## Cr2Pt [Fd-3m], (100) surface
ML-r²SCAN results
E_vac − E_F: 4.2 eV

## junction between Al0.375In0.625As and In0.0625Al0.75Ga0.1875As, pseudomorphic on GaAs(110)
ML-HSE06 + SOC results
remark: this method failed a lab check
valence band step from In0.0625Al0.75Ga0.1875As to In0.625Al0.375As: 0.5 eV

## Sr2Sc4Sn3O2 [I4/mmm]
ML-r²SCAN results
free-carrier plasma frequency: 1.3 eV

## junction between Ga0.1875In0.8125As and InAs0.5625P0.1875Sb0.25, pseudomorphic on GaSb(110)
ML-HSE06 + SOC results
remark: this method failed a lab check
conduction band step from In0.8125Ga0.1875As to InAs0.5625P0.1875Sb0.25: 0.2 eV

## two-layer Li2Sn(OH)6 slab
ML-r2SCAN+rVV10 results
remark: this method failed a lab check
work of adhesion (W_ad): 0.46 J m-2

## Ge7S8 [Imm2], at a temperature of 300 K
ML-r²SCAN results
monoisotopic lattice thermal conductivity: 2.4 W/mK

## CaHf3Ge4 [R-3m], (10-11) surface
ML-r²SCAN results
surface formation energy: 1.2 J m-2

## LaCuAs2 [Fmm2]
ML-r²SCAN results
modulus of elasticity in shear: 46 GPa

## two-layer Th2Te2O7F2 slab
ML-r2SCAN+rVV10 results
remark: this method failed a lab check
work of adhesion (W_ad): 0.48 J m-2

## AuGe(001) slab [Pmma]
ML-BEEF-vdW, on RPBE's structures results
H adsorption energy (BEEF-vdW): 0.2 eV

## junction between In0.75Ga0.25As0.625Sb0.375 and Al0.25Ga0.75As0.4375Sb0.5625, pseudomorphic on In0.625Al0.375As(001)
ML-HSE06 + SOC results
remark: this method failed a lab check
conduction band step from In0.75Ga0.25As0.625Sb0.375 to Al0.25Ga0.75As0.4375Sb0.5625: 0.6 eV

## monolayer GaS on 1T-TaSe2
ML-r2SCAN+rVV10 results
unrelaxed work of adhesion: 0.3 J m-2